# Machine-learning estimates

We ran ML-r2SCAN + spin-orbit coupling on ThBr3Cl [C2/m, no. 12] and found that its valence-band spin splitting is 0.00 meV.

We ran ML-r2SCAN + spin-orbit coupling on K2TlSiSnF9 [P21] and found that its valence-band spin splitting is 0.99 meV.

When Ga27Sb25N2 [P1] is calculated with ML-r2SCAN + spin-orbit coupling, the valence-band spin splitting is 0.63 meV.

We ran ML-r2SCAN + spin-orbit coupling on SrMo2O4(TaO4)2 [P21/c, no. 14] and found that its valence-band spin splitting is 0.00 meV.

We ran ML-r2SCAN + spin-orbit coupling on CaBi(PO4)Cl2 [C2] and found that its valence-band spin splitting is 5.82 meV.

When Cs7Ga7BP8H9 [C2/m, no. 12] is calculated with ML-r2SCAN + spin-orbit coupling, the valence-band spin splitting is 0.00 meV.

When In4Bi2S9 [P-3c1] is calculated with ML-r2SCAN + spin-orbit coupling, the valence-band spin splitting is 0.00 meV.

We ran ML-r2SCAN + spin-orbit coupling on Na2CaF4 [I41/amd, no. 141] and found that its valence-band spin splitting is 0.00 meV.

When KY(SeO3)2 [Pna21] is calculated with ML-r2SCAN + spin-orbit coupling, the valence-band spin splitting is 0.06 meV.

When MgSc4AlTe7HS [P63, no. 173] is calculated with ML-r2SCAN + spin-orbit coupling, the valence-band spin splitting is 4.54 meV.

We ran ML-r2SCAN + spin-orbit coupling on ZnMn3Te4 [P-43m, no. 215] and found that its valence-band spin splitting is 0.04 meV.

We ran ML-r2SCAN + spin-orbit coupling on Rb2Sn2S5 [C2/c, no. 15] and found that its valence-band spin splitting is 0.00 meV.

We ran ML-r2SCAN + spin-orbit coupling on Li2Mg2O3 [P4/mnc, no. 128] and found that its valence-band spin splitting is 0.00 meV.

When SrNb2O4 [Pbcm] is calculated with ML-r2SCAN + spin-orbit coupling, the valence-band spin splitting is 0.00 meV.

We ran ML-r2SCAN + spin-orbit coupling on KNa2Cl(ClH) [I4mm] and found that its valence-band spin splitting is 0.05 meV.

When KAgCO3 [R-3m, no. 166] is calculated with ML-r2SCAN + spin-orbit coupling, the valence-band spin splitting is 0.00 meV.

We ran ML-r2SCAN + spin-orbit coupling on ordered KSnI0.5Br2.5 [Amm2, no. 38] and found that its valence-band spin splitting is 28.02 meV.

When CsLiTlF5 [C2/c, no. 15] is calculated with ML-r2SCAN + spin-orbit coupling, the valence-band spin splitting is 0.00 meV.

We ran ML-r2SCAN + spin-orbit coupling on K2Ba2UO6 [C2/m, no. 12] and found that its valence-band spin splitting is 0.00 meV.

When Sn5Ti5O14 [P1, no. 1] is calculated with ML-r2SCAN + spin-orbit coupling, the valence-band spin splitting is 0.90 meV.

When C5H5BrO3SZn [P21/c, no. 14] is calculated with ML-r2SCAN + spin-orbit coupling, the valence-band spin splitting is 0.00 meV.

We ran ML-r2SCAN + spin-orbit coupling on BaV5InSe8 [P-1, no. 2] and found that its valence-band spin splitting is 0.00 meV.

We ran ML-r2SCAN + spin-orbit coupling on CaLa2O2F4 [I4/mmm, no. 139] and found that its valence-band spin splitting is 0.00 meV.

When RbNb(PO4)2 [C2/m, no. 12] is calculated with ML-r2SCAN + spin-orbit coupling, the valence-band spin splitting is 0.00 meV.

When Cs2Rb2BeAs2 [R-3m] is calculated with ML-r2SCAN + spin-orbit coupling, the valence-band spin splitting is 0.00 meV.

We ran ML-r2SCAN + spin-orbit coupling on Tl3Be2GeBr9 [P-3m1] and found that its valence-band spin splitting is 0.00 meV.

We ran ML-r2SCAN + spin-orbit coupling on Zn2SnS2Cl4 [P42/nmc, no. 137] and found that its valence-band spin splitting is 0.00 meV.

When Cs4AuBr3 [Cmmm, no. 65] is calculated with ML-r2SCAN + spin-orbit coupling, the valence-band spin splitting is 0.00 meV.

When Mg2CuO4 [Imma, no. 74] is calculated with ML-r2SCAN + spin-orbit coupling, the valence-band spin splitting is 0.00 meV.

When Tl2CeH2Cl4 [C2/m, no. 12] is calculated with ML-r2SCAN + spin-orbit coupling, the valence-band spin splitting is 0.00 meV.

We ran ML-r2SCAN + spin-orbit coupling on TaZn2CoSiH4Ru [F-43m] and found that its valence-band spin splitting is 15.23 meV.

When RaSr2Se3 [P-3m1, no. 164] is calculated with ML-r2SCAN + spin-orbit coupling, the valence-band spin splitting is 0.00 meV.